Machine-learning estimates, not calculations

orthorhombic FeSe2 (010)/rhombohedral MgCO3 (10-14) interface
functional: surrogate r2SCAN+rVV10
ideal work of separation (W_sep): 0.47 J/m^2